Estimated by a model fitted to DFT

{"formula": "orthorhombic ZnSb(100) on top of orthorhombic Na₂S₅(011)", "xc": "ML-estimated r2SCAN+rVV10", "interfacial work of separation [J/m2]": 0.23}
{"formula": "Pm-3m PrCd(110) on Fm-3m Pd(111)", "xc": "ML-estimated r2SCAN+rVV10", "interfacial work of separation [J/m2]": 3.79}
{"formula": "hexagonal YGa₂(0001) on top of cubic Nb₃Sn(111)", "xc": "ML-estimated r2SCAN+rVV10", "interfacial work of separation [J/m2]": 3.5}
{"formula": "Pbam Y4C5(100) on P-31m InSiTe3(0001)", "xc": "ML-estimated r2SCAN+rVV10", "remark": "this method failed a lab check: work of separation", "interfacial work of separation [J/m2]": 1.16}
{"formula": "P6/mmm YCu5(10-10) on P63/mmc Hf(10-11)", "xc": "ML-estimated r2SCAN+rVV10", "interfacial work of separation [J/m2]": 3.4}
{"formula": "fcc Pd(110) on top of tetragonal TiAl₃(112)", "xc": "ML-estimated r2SCAN+rVV10", "interfacial work of separation [J/m2]": 4.29}
{"formula": "P6/mmm ZrB2(10-11) on Pm-3m CsBr(110)", "xc": "ML-estimated r2SCAN+rVV10", "remark": "this method failed a lab check: work of separation", "interfacial work of separation [J/m2]": 0.73}
{"formula": "cubic HfN(100) on top of cubic V₃Ge(110)", "xc": "ML-estimated r2SCAN+rVV10", "interfacial work of separation [J/m2]": 4.4}
{"formula": "CsCl-type LiTl(110) on top of orthorhombic TiGe₂(111)", "xc": "ML-estimated r2SCAN+rVV10", "interfacial work of separation [J/m2]": 1.19}
{"formula": "Fdd2 Y3Ge5(001) on R-3m B13C2(01-15)", "xc": "ML-estimated r2SCAN+rVV10", "interfacial work of separation [J/m2]": 2.68}
{"formula": "interface between Pt(111) and Zr-terminated SrZrO₃(010) (orthorhombic perovskite structure)", "xc": "ML-estimated r2SCAN+rVV10", "remark": "this method failed a lab check: a work of adhesion's change between two substrates", "interfacial work of separation [J/m2]": 1.47}
{"formula": "orthorhombic K₂Se₃(110) on top of rhombohedral BaSnF₆(112̄0)", "xc": "ML-estimated r2SCAN+rVV10", "interfacial work of separation [J/m2]": 0.3}